Estimated by a model fitted to DFT

When Mo substituting for Ga next to S in place of one P atom in 3C-GaP is calculated with ML-estimated HSE06 (remark: shallow levels aren't counted), the +2/+1 level, VBM-referenced is 0.64 eV.

When the Sr_Ge substitutional defect and Ge at an interstitial site side by side in tetragonal GeO2 is calculated with surrogate HSE06, the binding energy of the complex formed via Sr_Ge(-2) + Ge_i(+4) → Sr_Ge–Ge_i(+2) is 4.17 eV.

When a nearest-neighbor pair of an extra, interstitial copper atom and molybdenum replacing a tungsten atom in 2H-WSe2 [P63/mmc] is calculated with ML-HSE06, the association energy for Mo_W(0) + Cu_i(+1) → Mo_W–Cu_i(+1) is -0.03 eV.

We ran estimated HSE06 on one S atom in place of a host As atom paired with a single C atom replacing Ga at nearest-neighbour distance in zinc-blende GaAs (remark: shallow levels aren't counted) and found that its +2/0 thermodynamic level (from VBM) is 0.55 eV.

We ran ML-predicted HSE06 on a complex of Si in place of one Zr atom and a Na atom at an interstitial site in monoclinic ZrO2 [P21/c] and found that its reaction energy gain for Si_Zr(0) + Na_i(+1) → Si_Zr–Na_i(+1) is 0.76 eV.

When Ge on Si's site next to interstitial Cr in α-quartz SiO2 [P3221] is calculated with ML-estimated HSE06 (remark: shallow levels aren't counted), the 0/-1 charge-state transition energy above the VBM is 7.02 eV.

When the 1NN complex of N substituting for F with substitutional Ca on the F site in CaF2 [Fm-3m] is calculated with ML-HSE06, the binding energy of the complex formed via Ca_F(+2) + N_F(-1) → Ca_F–N_F(+1) is 4.44 eV.

We ran ML-estimated HSE06 on W on In's site next to Zn on In's site in zinc-blende InP [F-43m] and found that its fixed-charge binding energy (q = 0) is 0.33 eV.

We ran ML-estimated r2SCAN on the Sn_C–V_C complex carrying total charge +2 in SiC (4H) and found that its migration enthalpy is 5.81 eV.

We ran ML-predicted HSE06 on Co at an interstitial site with one F atom in an interstitial position as its nearest neighbour in wurtzite GaN [P63mc] and found that its E_B (neutral) is 3.43 eV.

When interstitial Cl next to interstitial F in silicon is calculated with surrogate HSE06, the binding energy associated with Cl_i(+1) + F_i(+1) → Cl_i–F_i(+2) is 0.17 eV.

When Re on the Hf sublattice and Ca at a site normally held by Hf side by side in monoclinic HfO2 [P21/c] is calculated with surrogate HSE06, the binding energy for all-neutral constituents is 4.97 eV.